Rough figures, taken from calculations and perturbed at random.

Using approximate HSE06, we find that the binding energy for neutral defects (positive = bound) for a substitutional C impurity at the P site complexed with a H interstitial defect (C$_{\mathrm{P}}$–H$_{\mathrm{i}}$) in InP (indium(III) phosphide) is about 3.3 eV.
For Al_Ge or Al_Si at the interface between Si and the Si$_{0.75}$Ge$_{0.25}$(001) substrate (1.66×10¹⁴ cm⁻²) (remark: the alloy is an ordered stand-in), the approximate r²SCAN segregation energy relative to bulk silicon is -0.17 eV.
Approximate r²SCAN predicts the energy on the Ga site in the fourth atomic layer of GaSb relative to the main interface site for Be in place of Ga at the interface of InAs on GaSb(001) (1.33×10¹⁴ per cm²) to be 0.02 eV.
Our approximate PBE0 estimate of the binding energy for (Ga$_{\mathrm{Al}}$–Y$_{\mathrm{Al}}$)$^{2-}$ formed from Ga$_{\mathrm{Al}}^{2-}$ + Y$_{\mathrm{Al}}^{0}$ (positive = bound) for Ga on Al's site next to Y on Al's site in alpha-Al2O3 (R-3c) (remark: some electrons of Ga_Al(-2) may be the host's own) is 0.61 eV.
The approximate HSE06 functional places the binding energy for neutral defects (positive = bound) for a substitutional C impurity at the S site complexed with a substitutional Ti impurity at the Mo site (CS–TiMo) in 2H-molybdenum disulphide at 0.7 eV.
Within approximate HSE06, the metastable (2-/3-) triple acceptor level below the conduction band for a substitutional Sr impurity at the La site complexed with the La vacancy (SrLa–VLa) in hexagonal lanthana (P-3m1) (remark: the host may rearrange around Sr_La–v_La(-2)) comes to 2.81 eV.
Our approximate HSE06 (Ansatz, unrelaxed, k points: 2) estimate of the electron injection barrier shift for B_Ge at the a-Ti$_{0.62}$(Si,Ge)0.38/Si$_{0.5}$Ge$_{0.5}$ contact (plane 3, site 3, 2 Ge + 2 Si neighbours, sample 1) is about 0.63 eV.
Result for substitutional Zn on the Ga or In site at the In$_{0.5}$Ga$_{0.5}$As/InP(001) heterointerface (1.43×10¹⁴ cm⁻²), approximate r²SCAN level, interfacial segregation energy relative to bulk InP: -0.2 eV.
System: substitutional Se on the As or P site at the In$_{0.5}$Al$_{0.5}$As/InP(001) heterointerface (1.43×10¹⁴ cm⁻²); functional: approximate r²SCAN; interfacial segregation energy relative to bulk InP: 0.14 eV.
The approximate r²SCAN number for the (-/2-) double acceptor level above the valence band of a substitutional Ga impurity at the Hf site complexed with the O vacancy (GaHf–VO) in HfZrO$_{4}$ (HZO) (Pc, ordered alloy structure) is about 4.1 eV.
[approximate r²SCAN+rVV10 with HSE06 band edges] The band offset VBM(MoS$_{2}$) − VBM(Na$_{3}$P) for R3m MoS2(0001) on P63/mmc Na3P(0001) is about -0.95 eV.
For the junction between GaN and Al$_{0.875}$Ga$_{0.125}$N, coherently strained to (0001)-oriented GaN, the band offset CBM(Al$_{0.875}$Ga$_{0.125}$N) − CBM(GaN) expected from approximate HSE06+SOC is 0.96 eV.
The shift in band alignment of Al$_{0.25}$Ga$_{0.75}$N with respect to GaN obtained with approximate HSE06 for the Al$_{0.25}$Ga$_{0.75}$N/GaN(0001) heterostructure with an interfacial N atom replaced by As (2.85×10¹⁴ cm⁻²) is -0.2 eV.
With the approximate HSE06 functional, the (+/0) donor level above the valence band for Si on Ga's site next to a vacancy of In in CuAu-I ordered InGaAs2 (P-4m2, an ordered alloy) (remark: Si_Ga–v_In(+1) can rearrange into a lower defect; Si_Ga–v_In can rearrange into a lower defect; at or just beyond a band edge in HSE06) works out to -0.13 eV.
Note that the approximate HSE06 binding energy for E$_{F}$ at the CBM (positive = bound) for a substitutional F impurity at the O site complexed with a substitutional Sn impurity at the Ga site (FO–SnGa) in InGaZnO$_{4}$ (IGZO) (P2/m, ordered alloy structure) is about -0.1 eV.
Approximate r²SCAN puts the upper bound on the 3D migration barrier for Zn migration by the interstitial mechanism in ZrO2 (P21/c, monoclinic, charge +2) at about 1.77 eV.
Result for Be on Ga's site next to C on O's site in β-Ga2O3 (C2/m), approximate HSE06 level, binding energy for (Be$_{\mathrm{Ga}}$–C$_{\mathrm{O}}$)$^{3+}$ formed from Be$_{\mathrm{Ga}}^{-}$ + C$_{\mathrm{O}}^{4+}$ (positive = bound): about 2.1 eV.
